Rough figures, taken from calculations and perturbed at random

## ferroelectric orthorhombic HfO₂, substitutional magnesium on the hafnium site next to substitutional tantalum on the hafnium site
approximate HSE results
remark: some electrons of Mg_Hf–Ta_Hf(-5) may be the host's own; Mg_Hf–Ta_Hf(-5) may not be converged; some electrons of Mg_Hf–Ta_Hf(-6) may be the host's own; Mg_Hf–Ta_Hf(-6) may not be converged
transition level above valence band (-5/-6): 6.31 eV

## monoclinic ZrO2 (P21/c), Sc on Zr's site next to interstitial H
approximate HSE results
transition level above valence band (0/-2): 3.85 eV